# Neural-network predictions for known or invented materials

Task: estimate the ML model of a dielectric-dependent hybrid + spin-orbit coupling result for the interface of SrSn0.75Ti0.25O3 with CaHf0.5Ti0.5O3 grown on KTaO3(001) (remark: this method failed a lab check).
Answer: VBM of SrSn0.75Ti0.25O3 relative to CaHf0.5Ti0.5O3 -0.24 eV

Q: What does ML-r²SCAN with HSE06 band edges give for WN on GaP(001) (remark: this method failed a lab check)?
A: The Φ_Bn is 0.99 eV.